Surrogate-model predictions

## h-BN [P63/mmc], Al on B's site next to Zr on B's site
ML-HSE results
remark: shallow levels aren't counted
(−/0) acceptor level above the valence band: 4.14 eV

## β-Si3N4 [P63/m], Ge on Si's site next to Mn on Si's site
ML-predicted HSE results
remark: shallow levels aren't counted
(2−/−) double acceptor level above the valence band: 3.34 eV

## cubic yttria, Be interstitial defect next to Al incorporated on the Y sublattice
ML-HSE results
remark: shallow levels aren't counted
(2−/−) double acceptor level above the valence band: 5.58 eV

## w-aluminum nitride, N interstitial next to Mn incorporated on the Al sublattice
ML-HSE results
remark: shallow levels aren't counted
(0/+) donor level above the valence band: 1.63 eV

## theta-aluminum oxide [C2/m, #12], Al interstitial next to Nb incorporated on the Al sublattice
estimated HSE results
remark: shallow levels aren't counted
(−/0) acceptor level above the valence band: 6.3 eV

## α-gallium(III) nitride, Ni interstitial defect next to a Ga vacancy defect
estimated HSE results
remark: shallow levels aren't counted
(+/2+) double donor level above the valence band: 0.11 eV

## 4H-silicon carbide, O incorporated on the Si sublattice next to Ga incorporated on the Si sublattice
estimated HSE results
remark: shallow levels aren't counted
(0/+) donor level above the valence band: 1.14 eV

## zincblende SiGe, vanadium incorporated on the Si sublattice next to Ca incorporated on the Si sublattice, chemically ordered alloy
estimated HSE results
remark: shallow levels aren't counted
(2−/−) double acceptor level above the valence band: 0.82 eV